# ML estimates for materials that may not exist (not first-principles results)

- tetragonal YZrWO6 in P4_2nm: ML-r2SCAN+U and HSE06 static k value 35.6
- triclinic La3AcSi4O13 in P-1: ML-DFT (r2SCAN) average linear thermal expansivity at T = 300 K 7.5 ppm/K
- Zr (0001)–KBr (110) (rock salt type) interface: ML-r2SCAN+rVV10 with HSE06 band edges ΦBn 1.11 eV
- WO3 (001) [P4/nmm]/RbNdSe2 (10-14) [R-3m] heterointerface: ML-r2SCAN+rVV10 with HSE06 band edges (remark: 4f levels left out) valence-band offset (WO3 minus RbNdSe2) -2.33 eV
- amorphous B0.36P0.28Ca0.25Hf0.11O1.71: ML-r2SCAN+rVV10 (remark: a learned potential made the glass) energy of formation -2.92 eV atom⁻¹
- monoclinic Sr2RuF8 in C2/m, (131) slab, from the bulk band edges: ML-hybrid DFT (HSE06) ionization potential 8.04 eV
- RbAlF4 (001) [P4/mbm]/LiPd (10-10) [P-6m2] stack: ML-r2SCAN+rVV10 (remark: this method failed a lab check) work of interfacial separation 0.24 J/m2
- Zn3SiN3H in C2/c: ML-DFT (r2SCAN) hole eff. mass 1.33 m₀
- hexagonal Zn19SbCN9S2 in P6_3/mmc: ML-DFT (r2SCAN) bulk modulus 113 GPa
- amorphous Al0.58Sr0.42O1.29: ML-r2SCAN+rVV10 (remark: a learned potential made the glass) modulus of elasticity in tension 81 GPa
- InGaP (In content 43.75%)–GaAsSb (Sb content 68.75%) heterointerface on a (001) GaAs substrate: ML-HSE06 with spin–orbit coupling (remark: this method failed a lab check) valence-band offset (In0.4375Ga0.5625P minus GaAs0.3125Sb0.6875) -1.30 eV
- CuPd in Pm-3m: ML-r2SCAN, quasi-harmonic to first order average linear CTE at 300 K (r2SCAN) 13.6 ppm/K
- LaPd6Ga4 in P-6m2: ML-DFT (r2SCAN) ΔEf -0.77 eV atom⁻¹
- orthorhombic LaSc7O12 in I2_12_12_1: ML-DFT (r2SCAN) static k value 19.2
- BaTi0.75Ge0.25O3/BiGaO3 on BiAl0.25Sc0.75O3(001): an ML model of a dielectric-dependent hybrid with spin–orbit coupling (remark: this method failed a lab check) conduction-band offset (BiGaO3 minus BaTi0.75Ge0.25O3) 0.69 eV
- LaIn9P6N5 in C2/m: ML-r2SCAN+rVV10 plasma frequency 1.70 eV